Surrogate-model predictions

Mo(110)/ZnF2(110) / ML-estimated r2SCAN+rVV10 (remark: this method failed a lab check: a work of adhesion's change between two substrates) / work of separation 1.04 J/m²
F-43m CdSe(110)/R-3m RbLuSe2(0001) interface / ML-estimated r2SCAN+rVV10 / work of separation 0.26 J/m²
Pm-3m ZrRh3(100)/F-43m GaP(100) interface / ML-estimated r2SCAN+rVV10 (remark: this method failed a lab check: work of separation) / work of separation 4.12 J/m²
I41/amd ScVO4(101)/Pnma SrHfO3(001) interface / ML-estimated r2SCAN+rVV10 / work of separation 1.63 J/m²
Fm-3m Pb(110)/I4/mcm Ni2B(110) interface / ML-estimated r2SCAN+rVV10 / work of separation 2.92 J/m²
Cmcm Zr3AlN(010)/Pnnm Ti2Se(110) interface / ML-estimated r2SCAN+rVV10 / work of separation 3.42 J/m²
Cmce KO(111)/R-3 ZnPtF6(01-12) interface / ML-estimated r2SCAN+rVV10 / work of separation 1.08 J/m²
Cmcm TiSi2(010)/Pnma Co2Si(100) interface / ML-estimated r2SCAN+rVV10 / work of separation 5.65 J/m²
P63/mmc Mo2GaC(0001)/P6/mmm NdGa2(0001) interface / ML-estimated r2SCAN+rVV10 / work of separation 3.74 J/m²
P6/mmm YCu5(0001)/P4/mbm Nb3B2(110) interface / ML-estimated r2SCAN+rVV10 / work of separation 3.86 J/m²
R-3m As(0001)/P63mc CdS(11-20) interface / ML-estimated r2SCAN+rVV10 (remark: this method failed a lab check: work of separation) / work of separation 0.35 J/m²
Pna21 BeSiN2(010)/Pna21 ZnGeN2(100) interface / ML-estimated r2SCAN+rVV10 / work of separation 2.15 J/m²
AgMg(110)/CaCO3(10−14) / ML-estimated r2SCAN+rVV10 (remark: this method failed a lab check: a work of adhesion's change between two substrates) / work of separation 0.73 J/m²
Cmc21 Si2N2O(110) on Pnnm RuAs2(010) / ML-estimated r2SCAN+rVV10 / work of separation 1.13 J/m²
I41/amd ScVO4(101)/F-43m YPtSb(110) interface / ML-estimated r2SCAN+rVV10 / work of separation 1.37 J/m²
Fd-3m Ge(111)/F-43m BAs(111)A interface / ML-estimated r2SCAN+rVV10 / work of separation 2.22 J/m²
Pbcn Rh2S3(001) on Fm-3m Mg2Sn(110) / ML-estimated r2SCAN+rVV10 / work of separation 1.82 J/m²
I4/mmm NbGa3(101)/Pm-3m TiRu(110) interface / ML-estimated r2SCAN+rVV10 / work of separation 3.85 J/m²
Immm Ti3B4(001)/R-3 Mo3Te4(10-11) interface / ML-estimated r2SCAN+rVV10 / work of separation 2.24 J/m²
Pm-3m Na3OCl(110)/P-4m2 HgCdTe2(001) [zincblende (100)] interface / ML-estimated r2SCAN+rVV10 / work of separation 0.56 J/m²
Cmcm ScGe(111)/Fm-3m TbTe(100) interface / ML-estimated r2SCAN+rVV10 / work of separation 1.05 J/m²
Pm-3n Nb3Ge(100)/I4/mmm Ca4As2O(001) interface / ML-estimated r2SCAN+rVV10 (remark: this method failed a lab check: work of separation) / work of separation 1.59 J/m²
Fe(110)/TaSi2(11−21) / ML-estimated r2SCAN+rVV10 (remark: this method has passed no lab check, and failed one on pairs that react) / work of separation 4.14 J/m²
Pm-3m Ti3AlC(100) on P63/mmc Sr(10-11) / ML-estimated r2SCAN+rVV10 / work of separation 1.5 J/m²
Na(110)/WSi-terminated W5Si3(110) / ML-estimated r2SCAN+rVV10 (remark: this method has passed no lab check, and failed one on pairs that react) / work of separation 1.5 J/m²
Fm-3m HfB12(100) on Cmcm TaB(010) / ML-estimated r2SCAN+rVV10 / work of separation 5.21 J/m²
P6/mmm FeSn(10-10) on Fd-3m YPt2(111) / ML-estimated r2SCAN+rVV10 / work of separation 2.79 J/m²
Al(001)/α-cristobalite-type SiO2(111) / ML-estimated r2SCAN+rVV10 (remark: this method failed a lab check: a work of adhesion's change between two substrates) / work of separation 0.74 J/m²
Pm-3m Ti3AlC(111) on Fm-3m VN(100) / ML-estimated r2SCAN+rVV10 / work of separation 3.44 J/m²
P42/mnm MnF2(100)/Pna21 MgSiN2(100) interface / ML-estimated r2SCAN+rVV10 / work of separation 1.87 J/m²
Fm-3m Cu(111)/R-3 YI3(0001) interface / ML-estimated r2SCAN+rVV10 (remark: this method failed a lab check: work of separation) / work of separation 0.36 J/m²
I41/amd MoB(001) on R-3m NaRhO2(10-14) / ML-estimated r2SCAN+rVV10 (remark: this method failed a lab check: work of separation) / work of separation 2.66 J/m²